## cubic VN(100) deposited on tetragonal ZrH2(101)
ML-r²SCAN+rVV10 results
remark: this method failed a lab check
W_sep: 2.18 J/m^2

## Ag2Si2SnS6 [C2/m, #12]
ML-r2SCAN results
remark: without LO-TO splitting
highest Γ-point phonon frequency: 564 cm-1